## Al2SiTe (I-42d)
ML-r²SCAN+rVV10 results
remark: without LO-TO splitting
top optical phonon: 468 cm⁻¹

## Cr3La2Fr6S12O3 (Pm)
ML-r2SCAN results
remark: without LO-TO splitting
top optical phonon: 850 cm⁻¹

## MoCl (P63/mmc)
ML-r²SCAN+rVV10 results
remark: without LO-TO splitting
top optical phonon: 322 cm⁻¹

## CdHgS2 (C2/m)
ML-r²SCANh results
remark: without LO-TO splitting
top optical phonon: 364 cm⁻¹

## CuAu2PTe4 (Cm)
ML-r²SCAN+rVV10 results
remark: without LO-TO splitting
top optical phonon: 315 cm⁻¹

## MoFe2O6 (C2/c)
ML-r²SCAN+U results
remark: without LO-TO splitting
top optical phonon: 916 cm⁻¹

## LuZrTaO6 (Pc)
ML-HSE06 results
remark: without LO-TO splitting
top optical phonon: 834 cm⁻¹

## Sr2Zn2O2SeTe (P3m1)
ML-r2SCAN results
remark: without LO-TO splitting
top optical phonon: 590 cm⁻¹

## C7H11NO5 (P-1)
ML-r2SCAN results
remark: without LO-TO splitting
top optical phonon: 3364 cm⁻¹

## Ti2YRbO6 (R3)
ML-PBE0 results
remark: without LO-TO splitting
top optical phonon: 772 cm⁻¹

## Mo2V2LiNaO12 (R3)
ML-r2SCAN results
remark: without LO-TO splitting
top optical phonon: 989 cm⁻¹

## Ca3Sr3Si2O10 (P-4)
ML-r2SCAN results
remark: without LO-TO splitting
top optical phonon: 953 cm⁻¹

## Gd2Si2O7 (P21/c)
ML-r2SCAN results
remark: without LO-TO splitting
top optical phonon: 1097 cm⁻¹

## Sr3CaSi4O12 (P-1)
ML-HSEsol results
remark: without LO-TO splitting
top optical phonon: 1115 cm⁻¹

## AuRuFeMgNaO5 (Imma)
ML-r²SCAN+U results
remark: without LO-TO splitting
top optical phonon: 679 cm⁻¹

## Ba2LiKTe3 (P21/m)
ML-r²SCANh results
remark: without LO-TO splitting
top optical phonon: 290 cm⁻¹

## GaNd3O6 (Cmc21)
ML-r²SCANh results
remark: without LO-TO splitting
top optical phonon: 656 cm⁻¹

## LuCrSeO6 (C2)
ML-r2SCAN results
remark: without LO-TO splitting
top optical phonon: 737 cm⁻¹

## GeBr2 (Pa-3)
ML-r2SCAN results
remark: without LO-TO splitting
top optical phonon: 191 cm⁻¹

## Sc13Gd3O24 (C2)
ML-r2SCAN results
remark: without LO-TO splitting
top optical phonon: 665 cm⁻¹

## CdBe2Si3O9 (Cmc21)
ML-r2SCAN results
remark: without LO-TO splitting
top optical phonon: 1175 cm⁻¹

## CuFe2V2Nb2O14 (Cmcm)
ML-r²SCAN+U results
remark: without LO-TO splitting
top optical phonon: 961 cm⁻¹

## In9Ge2SbSe3S8 (Cc)
ML-r²SCAN+rVV10 results
remark: without LO-TO splitting
top optical phonon: 352 cm⁻¹

## Mn5Si3O12 (I41/a)
ML-r²SCAN+U results
remark: without LO-TO splitting
top optical phonon: 1009 cm⁻¹

## IrMg4BaC6O17 (P-3m1)
ML-r²SCAN+U results
remark: without LO-TO splitting
top optical phonon: 1579 cm⁻¹

## Lu2La2Ge2Te5Se5 (C2221)
ML-r2SCAN results
remark: without LO-TO splitting
top optical phonon: 258 cm⁻¹

## Cs15K5Np4P18O6 (P21)
ML-r2SCAN results
remark: without LO-TO splitting
top optical phonon: 754 cm⁻¹

## Be27PoS26 (P3m1)
ML-HSE06+D3 results
remark: without LO-TO splitting
top optical phonon: 740 cm⁻¹

## Sn3Hf2Pb5O15 (C2/c)
ML-r2SCAN results
remark: without LO-TO splitting
top optical phonon: 763 cm⁻¹

## BaCaCr2O8 (I-4m2)
ML-r2SCAN results
remark: without LO-TO splitting
top optical phonon: 963 cm⁻¹

## SrNd2O4 (Pnma)
ML-r2SCAN results
remark: without LO-TO splitting
top optical phonon: 588 cm⁻¹

## Hg3Co3Mg2S8 (I-42m)
ML-r2SCAN results
remark: without LO-TO splitting
top optical phonon: 358 cm⁻¹